1. Nb2Cu3Pd3Pt3 intermetallic (space group C2/m), (001) surface: ML-RPBE E_ad of H using RPBE -0.26 eV
2. SrTl2ClF7 (space group Ima2): ML-r2SCAN+U ΔH_f -2.52 eV/atom
3. a-Si21.1B16.6O52.3N10: ML-r2SCAN meta-GGA (remark: a learned potential made the glass) static relative permittivity 4.05
4. interface of GaAs with Al0.625Ga0.375As0.6875P0.3125 grown on Al0.375Ga0.625As0.75P0.25(110): ML-HSE06 + SOC (remark: this method failed a lab check) barrier height for holes going from GaAs to Al0.625Ga0.375As0.6875P0.3125 0.55 eV
5. zirconium tin oxide Zr3SnO7 (space group P21/m): ML-r2SCAN meta-GGA electronic part of the relative permittivity at the r²SCAN level 5.09
6. Sr2ZnNbO6 (space group C2/m): ML-r2SCAN meta-GGA shear modulus of elasticity 49 GPa
7. PdCu3Ga2 (space group P-3m1): ML-r2SCAN meta-GGA ΔH_f -0.21 eV/atom
8. rubidium indium oxide RbInO2 (space group C2/c): ML-r2SCAN+rVV10 average LTC at room temperature excluding isotope scattering, from r2SCAN Boltzmann transport calculations 2.80 W/(m K)
9. Cu2BeSiS4 (space group I-4), (112) surface: ML-r2SCAN meta-GGA γ_surf 0.71 J/m^2
10. silver aluminum oxide AgAlO2 (space group I-42d): ML-HSE06 hybrid DFT predicted band gap E_g 2.37 eV
11. amorphous tungsten-silicon-phosphorus (31 at.% W, 21 at.% Si and 48 at.% P): ML-r2SCAN meta-GGA (remark: a learned potential made the glass) formation energy per atom -0.07 eV/atom
12. hafnium niobium nitride Hf2NbN3 (space group P63/mmc): ML-r2SCAN meta-GGA room-temperature resistivity 40.2 μΩ·cm
13. Rb2Ni3S4 (space group Fmmm), (001) surface, from the bulk band edges: ML-r2SCAN+rVV10 IP 3.14 eV
14. a-Ti0.9Al0.1O1.95/1L-MoTe2 stack: ML-r2SCAN with hybrid band edges (remark: a learned potential made the glass; this method failed a lab check) CBO (Ti0.9Al0.1O1.95 relative to MoTe2) -0.09 eV
15. ZnO (10-10) contacted by PtGe2: ML-r2SCAN with HSE06 band edges (remark: this method failed a lab check) n-type Schottky barrier 0.07 eV
16. Sr14Ca5Zn7Sn10S39 (space group Aem2): ML-r2SCAN meta-GGA ε_∞ 5.98
17. AlO(NO3) (space group Cmme): ML-r2SCAN meta-GGA average linear thermal expansivity at room temperature 18.0 ppm/°C
18. barium nitride Ba3N2 (space group Ia-3), point defect Pm_Ba: ML-HSE06 hybrid DFT (remark: further charges may be stable; 4f levels left out) transition level ε(+/0) measured from the VBM 1.18 eV
19. interface of GaAsSb (81.25% Sb) with InP grown on AlP(110): ML-HSE06 + SOC (remark: this method failed a lab check) barrier height for holes going from GaAs0.1875Sb0.8125 to InP 1.24 eV
20. scandium niobium fluoride Sc2Nb2F13 (space group P-1), (001) surface: ML-r2SCAN meta-GGA IP 4.59 eV
21. amorphous Sb35S50Se15: ML-r2SCAN+rVV10 (remark: a learned potential made the glass) mass density (ρ) 4.22 g/cm³
22. Mg3CrAl4(HPO4)4(PO4)4·8H2O (space group P1): ML-HSE06 hybrid DFT predicted band gap E_g 3.99 eV
23. Ta8Nb12C5N5 (space group P-43m), neutral point defect V_N, under nitrogen-rich conditions: ML-r2SCAN meta-GGA formation energy E_f 2.78 eV
24. KLi2Al3Zn6Se12 (space group P-42m): ML-r2SCAN+rVV10 compression modulus 49.7 GPa
25. a-La22.1Si12.9Ba5.2O50.8N9: ML-r2SCAN with HSE06's shift (remark: a learned potential made the glass; this method failed a lab check) predicted Tauc bandgap E_g 4.14 eV
26. Si (110) contacted by YPd3, with C segregation: ML-r2SCAN with HSE06 band edges (remark: this method failed a lab check) n-type Schottky barrier 0.59 eV
27. palladium boride Pd4B3 (space group C2/c), paired B-on-Pd and Pd-on-B antisites, charge: 0: ML-r2SCAN meta-GGA ΔE for site exchange of a nearby atom pair 3.34 eV
28. Mg (10-10) contact to 1L-PdS2: ML-r2SCAN+rVV10 with HSE06 band edges (remark: this method failed a lab check) n-type Schottky barrier 0.62 eV
29. a-Si25.7Al6.7Ti2.8O60.3N4.5: an ML model of a learned potential mass density (ρ) 2.38 g/cm³
30. NaSi5As2 (space group C2/m): ML-HSE06 with spin-orbit coupling where it matters, averaged at 300 K, over all directions ⟨m_h*⟩ (HSE06) 0.48 m₀
31. calcium tin sulfide CaSnS2 (space group Pmn21): ML-r2SCAN+rVV10 shear modulus of elasticity 30.1 GPa
32. samarium cobalt boride SmCo4B4 (space group P42/n), paired Sm-on-B and B-on-Sm antisites, charge: 0: ML-r2SCAN meta-GGA ΔE for site exchange of a nearby atom pair 6.80 eV